spinel ZnSc2S4, zinc–scandium anti-site defect pair, charge: 0 / ML-r²SCAN / swap energy ΔE_swap for two nearby atoms: 1.76 eV
MnZn6 in Fm-3m / ML-r²SCAN / B_0: 84 GPa
Na4GeO4 in P-1, arsenic incorporated on the germanium sublattice / ML-DD-RSH-CAM (remark: further charges may be stable) / (0/+) level relative to the valence band maximum: 5.77 eV
intermetallic HfZrRhCu in F-43m / ML-PBEsol+SOC / room-temperature resistivity: 44.5 μΩ·cm